Estimates, from a fitted model

Columns: ML-estimated thermal conductivity [W/mK]; ML-estimated bulk modulus B [gigapascals]; ML-estimated Youngs modulus [GPa]
aluminium monotelluride | 7.9 28 37
PbGeSe3 (space group R-3) | 0.67 28 37
BaCuSe2 (barium copper selenide) | 0.91 44 54
CsBi(WO4)2 | 1.20 69 90
CuCo1.77Sn0.23S4 (copper cobalt tin sulfide) | 3.95 110 110
La3Co3O4 (lanthanum cobalt oxide) | 3.01 120 120
Ti-Nb-Mn compound Ti2NbMn2 | 19.9 140 160
Zr3Sb4Pd3 | 2.97 120 140
Cs9GaSe6 (cesium gallium selenide) | 0.479 16 16
Tb3BMoO9 | 1.83 130 150
YPS | 3.51 90 130
Ca3P6N8O6 | 5.7 100 150
carbon diselenide | 4.44 5.8 7.2
RbLi2(OH)3 | 1.85 23 41
Zn3SrMg2Te2O12 | 2.36 140 160
niobium(IV) fluoride | 5.0 33 76
Li9Tm3Sb2O14 | 2.20 100 160
Ca2.958Mn0.003Fe0.099Al1.8236Y0.1164Si3O12 | 6.5 170 260
Yb-Zn-Bi compound YbZn2Bi2 | 1.92 46 50
Mg-Sm-Sn compound Mg2SmSn2 (space group P-3m1) | 16.0 49 66
La3AgSnS7 (lanthanum silver tin sulfide) | 0.89 59 75
CuHoSb (copper holmium antimonide) | 8.6 76 120
EuRhTe3 (europium rhodium telluride) | 1.29 52 54
CoPSe3 | 5.2 34 51